1. TaNiSi(201) slab (space group Pnma, #62): ML-PBEsol vacuum work function 4.50 eV
2. AlSn₂Bi(01-18) slab (space group R3m, #160): ML-r²SCAN vacuum work function 4.25 eV
3. Y₃Ge₄(010) slab (space group Cmcm, #63): ML-r2SCAN+rVV10 vacuum work function 3.16 eV
4. GdZr₃N₄(211) slab (space group Pm-3m, #221): ML-r²SCAN vacuum work function 2.47 eV
5. Ag₉Al₂Sn(102) slab (space group P4/mmm, #123): ML-r²SCAN vacuum work function 4.43 eV
6. IrSe(101) slab (space group P4₂/mmc, #131): ML-r2SCAN+rVV10 vacuum work function 5.01 eV
7. Ca₂LaFe(116) slab (space group I4/mmm, #139): ML-r2SCAN+rVV10 vacuum work function 2.83 eV
8. Ba₂BiIrO₃(130) slab (space group Cmcm, #63): ML-r²SCAN vacuum work function 2.75 eV
9. ScFe₂SiC(112) slab (space group Cmcm, #63): ML-r²SCAN vacuum work function 4.29 eV
10. Ti₂Sn(11-1) slab (space group C2/m, #12): ML-r²SCAN vacuum work function 4.06 eV
11. SrRhSn4 (space group P-43m), (100) surface: ML-r2SCAN+rVV10 vacuum work function 3.85 eV
12. Zr₄Nb₃Mo₂(023) slab (space group P-1, #2): ML-PBEsol vacuum work function 4.30 eV